In place of calculations or measurements, all entries below give a machine-learned model's estimate of what the named method would yield. Some random noise has been added.

Note on the complex formed when one Ti atom in an interstitial position joins a complex of one vacancy and three Mg on adjoining lattice sites in diamond-cubic germanium (#227): interstitial binding energy (relative to the existing neutral cluster and a distant neutral interstitial, positive if bound) with ML-estimated HSE06 is 2.50 eV.
Applied to N on Si's site next to interstitial Co in zinc-blende SiGe (F-43m, an ordered alloy), ML-estimated HSE06 gives the binding energy E_b (positive means attraction) for neutral pair from neutral constituents as 1.6 eV.
Modelling the dopant-decorated vacancy Ga2Be2V in diamond-cubic Ge with ML-estimated HSE06, one finds that the total complex binding energy (summed formation energies of the neutral constituents minus that of the neutral cluster) is 2.7 eV.
Turning to the defect in Ge made by adding interstitial Pt to a vacant site bordered by three In in substitutional positions, the ML-estimated HSE06 trap binding energy (last interstitial only, all species neutral, positive if trapped) amounts to 2.4 eV.
Using ML-estimated HSE06, we find that the complex binding energy for neutral defects (positive means attraction) for Ba on Ge's site next to Mg on Ge's site in zinc-blende SiGe (F-43m, an ordered alloy) is about 2.00 eV.
In this work, the complex binding energy (energy released on pairing) for neutral pair from neutral constituents for interstitial N next to interstitial W in Si-I at the ML-estimated HSE06 level is 1.5 eV.
The ML-estimated HSE06 number for the trap binding energy (last interstitial only, all species neutral, positive if trapped) of diamond cubic silicon (Fd-3m) containing the Sc interstitial attached to a vacancy whose nearest neighbours include three N is about 2.7 eV.
The ML-estimated HSE06 functional places the Eb (neutral pair from neutral constituents, energy cost of separating the pair) for a Bi-for-Ge substitution complexed with a Sc-for-Ge substitution in zincblende SiGe (F-43m, cubic, long-range-ordered alloy) at 0.9 eV.
